Machine-learning estimates, not calculations

- I4/mcm Fe2B(001) on Fddd RuAl2(101): ML-r2SCAN+rVV10 (remark: this method failed a lab check: work of separation) work of separation 4.2 J/m²